Learned estimates of DFT results for real and hypothetical materials (not calculations)

At the ML-DFT (r2SCAN) level, YMg₂Ga₆ (P6/mmm, hexagonal) shows a reflectance (650 nm) of 66.5 %.

At the ML-r²SCAN and HSE06 level, NaSrNb₂O₆F (I4̄m2, tetragonal) shows a total infrared intensity of 14786 km/mol.

According to ML-r²SCAN+rVV10, SrLaAuTe₂Se (Cmcm, orthorhombic) has a hole density of states mass of 0.81 m_e.

According to ML-r²SCAN+rVV10 and r²SCAN, Mg₃Te₂S (Cc, monoclinic) has a size of hydrostatic d of 0.27 pC/N.